GdAlTiO5 in I-42m by ML-r2SCAN+U => formation energy -3.51 eV per atom
Ca6La2Mn3ZnCu3Ge9 in P4/mmm by ML-DFT (r2SCAN) => formation energy -0.60 eV per atom
NaCu2GeSe4 in I-42m by ML-r2SCAN+rVV10 => formation energy -0.44 eV per atom
Hf3TaNbRh8 in P4/mmm by ML-DFT (r2SCAN) => formation energy -0.80 eV per atom
KSeH in Pnna by ML-hybrid DFT (HSE06) => formation energy -0.76 eV per atom
yttrium(III) telluride in R-3c by ML-r2SCAN+rVV10 => formation energy -1.64 eV per atom
Cs2InBi in I41cd by ML-r2SCAN+rVV10 => formation energy -0.45 eV per atom
Sr4Fe3O9 in P4_1 by ML-r2SCAN+U => formation energy -2.45 eV per atom